Estimates for ideal, clean interfaces

crystal & functional & remark & work of interfacial separation [J m-2] \\
\hline
film of body-centered cubic Ta(100) on hexagonal Nb2AlC(0001) & ML-predicted r2SCAN+rVV10 & - & 4.5 \\
P21/m Pt6Si5(001) on P-421m AgYTe2(100) & ML-predicted r2SCAN+rVV10 & this method failed a lab check: work of separation & 1.3 \\